Properties predicted by machine learning for materials that may not exist (not calculations)

ML-r2SCAN predicts that the lanthanum gallium bismuth antimonide La4Ga8Bi5Sb15 (Pm-3m) has a free-carrier plasma frequency of 3.53 eV.